film of crystalline Zr3TiN4 on Al2O3 by ML-DFT (r2SCAN) (remark: a learned potential made the glass) → unrelaxed work of adhesion 1.63 J/m²
Sc3CoC4 on SiGe(110) by ML-r²SCAN with HSE06 band edges (remark: this method failed a lab check) → Schottky barrier height for electrons 0.59 eV